Surrogate-model predictions

At the ML-HSE06 level, Bi on C's site next to Sn on C's site in 4H-SiC (P63mc) shows a binding energy associated with Bi_C(+1) + Sn_C(+2) → Bi_C–Sn_C(+3) of -0.31 eV. At the surrogate HSE06 level, Y in place of one Ga atom beside Mg substituting for Ga in wurtzite GaN shows a binding energy (attraction positive) for Mg_Ga(0) + Y_Ga(0) → Mg_Ga–Y_Ga(0) of 0.08 eV.